tetragonal Hf2IrAu3 in #99 by ML-r²SCAN → Im ε_inter at ħω = 2 eV 13.5
tetragonal CoNi6Bi in #129 by ML-r²SCAN → Im ε_inter at ħω = 2 eV 22.5
orthorhombic Sc6PdIn5 in #65 by ML-r²SCAN → Im ε_inter at ħω = 2 eV 16.7
Mg11Pd4In9 in Cm by ML-r²SCAN → Im ε_inter at ħω = 2 eV 21.0
tetragonal Ru2Zn2P in #127 by ML-r²SCAN → Im ε_inter at ħω = 2 eV 16.9
tetragonal Ba3Si4B3Ir4W in #115 by ML-r²SCAN → Im ε_inter at ħω = 2 eV 12.2
hexagonal Ca3Mg5Ag in #189 by ML-r²SCAN → Im ε_inter at ħω = 2 eV 7.0
orthorhombic CaSr2Cd in #63 by ML-r²SCAN → Im ε_inter at ħω = 2 eV 5.85
monoclinic CaAu11Ge in #12 by ML-r²SCAN → Im ε_inter at ħω = 2 eV 12.4
monoclinic Mg2Pd4Ga3 in #12 by ML-r²SCAN → Im ε_inter at ħω = 2 eV 9.2
VCr6Mn2 in C2/m by ML-r²SCAN → Im ε_inter at ħω = 2 eV 23.8
tetragonal V4AuInC2 in #115 by ML-r²SCAN → Im ε_inter at ħω = 2 eV 23.3
tetragonal Ru5Bi4Ge in #123 by ML-r²SCAN → Im ε_inter at ħω = 2 eV 22.8
hexagonal Mg6NiSc2 in #189 by ML-r²SCAN → Im ε_inter at ħω = 2 eV 17.5
orthorhombic Sr2Pd3As3 in #71 by ML-r2SCAN+rVV10 → Im ε_inter at ħω = 2 eV 11.0
trigonal HfSc3In2C2 in #156 by ML-r²SCAN → Im ε_inter at ħω = 2 eV 15.1
orthorhombic La6CoRuBi2 in #58 by ML-r²SCAN → Im ε_inter at ħω = 2 eV 15.9
monoclinic InPt2Se6 in #12 by ML-r2SCAN+rVV10 → Im ε_inter at ħω = 2 eV 12.1
hexagonal Sr4Mg2GaSi5 in #187 by ML-r²SCAN → Im ε_inter at ħω = 2 eV 9.6
orthorhombic Ca3Au3Zn in #63 by ML-r²SCAN → Im ε_inter at ħω = 2 eV 9.7
monoclinic Sr8Cu8NiP8Pd7 in #6 by ML-r²SCAN → Im ε_inter at ħω = 2 eV 11.1
orthorhombic Ce2InB2 in #65 by ML-r²SCAN → Im ε_inter at ħω = 2 eV 18.8
Rh5Ga2Ge in Pmm2 by ML-r²SCAN → Im ε_inter at ħω = 2 eV 27.2
orthorhombic U3Ga3Li8 in #71 by ML-r²SCAN → Im ε_inter at ħω = 2 eV 19.6
orthorhombic TaPd6Ir in #38 by ML-r²SCAN → Im ε_inter at ħω = 2 eV 29.5
tetragonal CaZn2SiAl in #119 by ML-r²SCAN → Im ε_inter at ħω = 2 eV 23.7
Ta2TiIn3CuSe7 in P21/m by ML-r²SCAN → Im ε_inter at ħω = 2 eV 10.5
LuRh6Zn5 in Immm by ML-r²SCAN → Im ε_inter at ħω = 2 eV 15.2
orthorhombic Y5Mg4Cu in #47 by ML-r²SCAN → Im ε_inter at ħω = 2 eV 14.9
hexagonal Mg14AlSi in #187 by ML-r²SCAN → Im ε_inter at ħω = 2 eV 15.2
rhombohedral Ca2LaZr3Sc2Si9 in #160 by ML-r²SCAN → Im ε_inter at ħω = 2 eV 19.2
monoclinic Pd8PtTe2 in #12 by ML-r²SCAN → Im ε_inter at ħω = 2 eV 19.8